{"compound": "KEuMo₂O₈", "space_group": "P1̄", "system": "O diffusion via vacancies, ion charge: -2, path: the easiest", "method": "ML-HSE06 on a learned potential's paths", "migration barrier [eV]": 0.63}
{"compound": "(112̄0) SiCaCl₃ surface", "space_group": "R3c", "method": "ML-DFT (r2SCAN)", "ionization energy [eV]": 5.50}
{"compound": "CaAl2O4", "space_group": "P21/m", "system": "Zn on Al's site, in the growth that favours it most", "method": "ML-r²SCAN with HSE06 band edges", "remark": "further charges may be stable", "formation energy with Fermi level in mid gap [eV]": -0.04}
{"compound": "TiVGeC", "space_group": "P-3m1", "system": "(10-12) surface", "method": "ML-DFT (r2SCAN)", "work function [eV]": 3.69}
{"compound": "CoSi(110) contact on CdTe(110)", "method": "ML-r²SCAN+rVV10 with HSE06 band edges", "remark": "this method failed a lab check", "electron barrier [eV]": 0.10}
{"compound": "CaRu4Sn6", "space_group": "I-42m", "system": "Ru and Sn on each other's sites, charge: 0", "method": "ML-DFT (r2SCAN)", "energy to exchange two nearby atoms [eV]": 2.34}
{"compound": "CoIrSb₂", "space_group": "P2₁/c", "method": "ML-DFT (r2SCAN)", "energy of formation [eV/atom]": -0.11}
{"compound": "MnIr(110)/V₃B₂(100) interface", "method": "ML-r²SCAN+rVV10", "remark": "this method failed a lab check", "work of separation [J/m²]": 5.11}